Estimates, from a fitted model

# ML-estimated energy gap [eV]; ML-estimated hardness [GPa]
LaY3O6, 5.52 7.8
PCa5Te8, 1.22 1.84
Rb4Au4Si19, 1.04 5.2
CuCS0.7O0.3NI0.04, 3.73 2.60
Cs3Rh2O7F2, 1.44 2.18
AlGeS3, 2.88 3.29
TbSbO4, 4.09 7.1
Ba0.7Eu0.3Te, 2.28 1.35
Cd4CoSi2B3O14, 3.63 7.2
Y4InSbS9, 1.96 3.29
Lu0.58Yb0.42VO4, 3.63 8.2
CsMnAs0.99Sb0.01, 1.05 2.05
C6H1.2Ag2.8FeO3, 2.68 2.74
tetragonal K2CaRu2O7 (I4/mmm, #139), 0.86 5.3
GaN0.99Sb0.01, 2.99 15.8
Cs4As3S7O, 2.40 0.92
Li2HfTe3, 0.91 1.43
Ga5P2.9As0.1Se2S, 2.13 5.3
Nd0.62Pr0.38Sc3B4O12, 5.98 8.9
trigonal Hg0.9Mg0.1S (P3221, #154), 1.88 1.12
Sr2BrClN2, 3.39 1.49
Mn0.4Zn0.6Ga2Se4, 2.42 2.95
Cs2SnBr2.43Cl3.57, 3.80 0.69
monoclinic Ag2S0.92Se0.08 (P21/c, #14), 1.04 0.329